compound, symmetry, method, refractive index nc at 589 nm
LaGaTeO6, P21, ML-r2SCAN shifted to the HSE06 gap, 1.9
Tl3Sc3US8 (thallium scandium uranium sulfide), Cm, ML-r2SCAN+rVV10 shifted to the HSE06 gap, 2.7
InSrPuF6 (indium strontium plutonium fluoride), I4/mmm, ML-r2SCAN+rVV10 shifted to the HSE06 gap, 1.6
barysilite (Pb8MnSi6O21), -, ML-r2SCAN+U shifted to the HSE06 gap, 2.0
Sm2SiO4Se, Pbcm, ML-r2SCAN shifted to the HSE06 gap, 2.2
ordered InTe0.5Se0.5, P-6m2, ML-r2SCAN+rVV10 shifted to the HSE06 gap, 3.3
B2 Cd1 Na1 O6 Y1, R-3, ML-r2SCAN shifted to the HSE06 gap, 1.7
Ba1 O10 P2 V2, Fdd2, ML-r2SCAN+U shifted to the HSE06 gap, 1.9
As1 H1 Na2, Cmcm, ML-r2SCAN+rVV10 shifted to the HSE06 gap, 2.6
Sr2MgP2 (strontium magnesium phosphide), Pc, ML-r2SCAN shifted to the HSE06 gap, 3.0
Rb10Na3Li2Mg12Bi13, I4/mmm, ML-r2SCAN+rVV10 shifted to the HSE06 gap, 3.8
Na2KBr3 (sodium potassium bromide), P-3m1, ML-r2SCAN+rVV10 shifted to the HSE06 gap, 1.7
K1 Mo1 O8 P2, Fmm2, ML-r2SCAN+U shifted to the HSE06 gap, 1.8
B10 Fr1 H10 Na1, P6422, ML-r2SCAN shifted to the HSE06 gap, 1.7
Li2MgNb4O8 (lithium magnesium niobium oxide), R-3m, ML-r2SCAN shifted to the HSE06 gap, 2.5
Na2MoF6 (sodium molybdenum fluoride), P42/mnm, ML-r2SCAN+U shifted to the HSE06 gap, 1.5
KAg2VS4 (potassium silver vanadium sulfide), P-4m2, ML-r2SCAN+rVV10 shifted to the HSE06 gap, 2.8
Al2Re3Se6 (aluminum rhenium selenide), C2/c, ML-r2SCAN+rVV10 shifted to the HSE06 gap, 3.8
Li2CdPuCl8 (lithium cadmium plutonium chloride), P2/m, ML-r2SCAN+rVV10 shifted to the HSE06 gap, 2.0
MnGeO2, P21, ML-r2SCAN+U shifted to the HSE06 gap, 2.4
Ba1 C1 Ga1 In1 O6, P63/mmc, ML-r2SCAN shifted to the HSE06 gap, 1.8
Mn3MgF8, R-3m, ML-r2SCAN+U+rVV10 shifted to the HSE06 gap, 1.5
Mn3FeO8 (manganese iron oxide), R-3m, ML-r2SCAN+U shifted to the HSE06 gap, 2.3
MgRuF6 (magnesium ruthenium fluoride), P-31m, ML-r2SCAN+rVV10 shifted to the HSE06 gap, 1.7